Machine-learning estimates, not calculations

- Cmcm CaPtO3(110) on Fm-3m ZrO2(110): ML-estimated r2SCAN+rVV10 work of separation (WoS) 2.6 J m-2
- P-3m1 Co2AlSi2(0001) on P-3m1 Sb2Te(0001): ML-estimated r2SCAN+rVV10 work of separation (WoS) 0.7 J m-2
- P-3m1 TiSe2(0001) on Pbcn Mo2C(101): ML-estimated r2SCAN+rVV10 work of separation (WoS) 2.1 J m-2
- P63/mmc Hf3Al3C5(0001) on P21/c Ag2SiS3(10-1): ML-estimated r2SCAN+rVV10 (remark: this method failed a lab check: work of separation) work of separation (WoS) 1.7 J m-2
- Os(0001) [P6$_3$/mmc] on top of Co$_2$FeAl(111) [Fm$\bar{3}$m]: ML-estimated r2SCAN+rVV10 work of separation (WoS) 4.8 J m-2
- RuB$_2$(110)–Al(001) interface: ML-estimated r2SCAN+rVV10 (remark: this method has passed no lab check, and failed one on pairs that react) interfacial cleavage energy 2.9 J m-2
- NbGe$_2$(0001) [P6$_2$22] on top of MoP(10$\bar{1}$1) [P$\bar{6}$m2]: ML-estimated r2SCAN+rVV10 work of separation (WoS) 3.8 J m-2
- MoP(0001) [P$\bar{6}$m2] on top of Ge$_4$As$_2$Te$_7$(0001) [R$\bar{3}$m]: ML-estimated r2SCAN+rVV10 (remark: this method failed a lab check: work of separation) work of separation (WoS) 2.2 J m-2
- Ta$_3$N$_5$(001) [Cmcm] on top of Sr$_2$Si(100) [Pnma]: ML-estimated r2SCAN+rVV10 work of separation (WoS) 1.8 J m-2
- TaNi$_2$(112) [I4/mmm] on top of TbAs(100) [Fm$\bar{3}$m]: ML-estimated r2SCAN+rVV10 work of separation (WoS) 2.6 J m-2
- Ni(100) [Fm$\bar{3}$m] on top of Pt$_2$Si(112) [I4/mmm]: ML-estimated r2SCAN+rVV10 work of separation (WoS) 3.9 J m-2
- Al(111) [Fm$\bar{3}$m] on top of MgCl$_2$(0001) [P$\bar{3}$m1]: ML-estimated r2SCAN+rVV10 (remark: this method failed a lab check: work of separation) work of separation (WoS) 0.2 J m-2
- P4/nmm PaAs2(001) on Pm-3m VIr3(110): ML-estimated r2SCAN+rVV10 work of separation (WoS) 3.5 J m-2
- P63/mmc Ru(10-11) on Fm-3m Co(100): ML-estimated r2SCAN+rVV10 work of separation (WoS) 4.8 J m-2
- SrCN$_2$(01$\bar{1}$2) [R$\bar{3}$m] on top of SnO$_2$(110) [P4$_2$/mnm]: ML-estimated r2SCAN+rVV10 work of separation (WoS) 1.1 J m-2
- NbAu$_2$(11$\bar{2}$0) [P6/mmm] on top of YSi$_2$(001) [I4$_1$/amd]: ML-estimated r2SCAN+rVV10 work of separation (WoS) 3.5 J m-2
- Pt(100) [Fm$\bar{3}$m] on top of CsAuCl$_3$(001) [I4/mmm]: ML-estimated r2SCAN+rVV10 (remark: this method failed a lab check: work of separation) work of separation (WoS) 0.4 J m-2
- MoO$_2$(100) [P4$_2$/mnm] on top of Si$_2$CN$_4$(100) [Aea2]: ML-estimated r2SCAN+rVV10 (remark: this method failed a lab check: work of separation) work of separation (WoS) 1.1 J m-2
- In(001) [I4/mmm] on top of HfRu(111) [Pm$\bar{3}$m]: ML-estimated r2SCAN+rVV10 work of separation (WoS) 3.3 J m-2
- Cu(111) on Pd-ended PdCoO2(0001) (delafossite structure): ML-estimated r2SCAN+rVV10 (remark: this method has passed no lab check, and failed one on pairs that react) interfacial cleavage energy 4.2 J m-2
- NbPd$_3$(101) [I4/mmm] on top of Ti$_3$Al(10$\bar{1}$0) [P6$_3$/mmc]: ML-estimated r2SCAN+rVV10 work of separation (WoS) 5 J m-2
- Pnnm PtGe2(010) on P63mc CdS(10-10): ML-estimated r2SCAN+rVV10 (remark: this method failed a lab check: work of separation) work of separation (WoS) 0.8 J m-2
- Pm-3m NbRh3(100) on Cmcm NiB(111): ML-estimated r2SCAN+rVV10 work of separation (WoS) 4.7 J m-2
- 4H SiC(11$\bar{2}$0) on top of InNbO$_4$(010) [P2/c]: ML-estimated r2SCAN+rVV10 work of separation (WoS) 3.3 J m-2
- Ag$_2$BaGeS$_4$(100) [I$\bar{4}$2m] on top of Sr$_2$NI(0001) [R$\bar{3}$m]: ML-estimated r2SCAN+rVV10 work of separation (WoS) 0.6 J m-2
- PbBr$_2$(101) [Pnma] on top of NiF$_2$(100) [P4$_2$/mnm]: ML-estimated r2SCAN+rVV10 work of separation (WoS) 0.4 J m-2
- Pd$_4$Se(100) [P$\bar{4}$2$_1$c] on top of NaAlF$_4$(010) [Cmcm]: ML-estimated r2SCAN+rVV10 (remark: this method failed a lab check: work of separation) work of separation (WoS) 0.5 J m-2
- Ba$_3$P$_2$O$_8$(0001) [R$\bar{3}$m] on top of LaSF(001) [P4/nmm]: ML-estimated r2SCAN+rVV10 work of separation (WoS) 0.3 J m-2
- Ta$_2$Se(001) [P4/nmm] on top of SnTe(100) [Fm$\bar{3}$m]: ML-estimated r2SCAN+rVV10 (remark: this method failed a lab check: work of separation) work of separation (WoS) 0.4 J m-2
- NbO(100) [Pm$\bar{3}$m] on top of CoS$_2$(100) [Pa$\bar{3}$]: ML-estimated r2SCAN+rVV10 work of separation (WoS) 3.2 J m-2
- ScGe(001) [Cmcm] on top of Ti$_3$Ge(101) [I$\bar{4}$]: ML-estimated r2SCAN+rVV10 work of separation (WoS) 2.7 J m-2
- Pm-3m RbGeI3(110) on Fd-3m ZnGa2O4(110): ML-estimated r2SCAN+rVV10 work of separation (WoS) 0.6 J m-2